C₂₈H₃₆S₂ (P1̄), at a temperature of 300 K
functional: ML-r²SCAN+rVV10
lattice thermal conductivity without isotope scattering: 1.66 W/(m K)

Li₂In₂Te₃S (C2), at a temperature of 300 K
functional: ML-r²SCAN+rVV10
lattice thermal conductivity without isotope scattering: 3.7 W/(m K)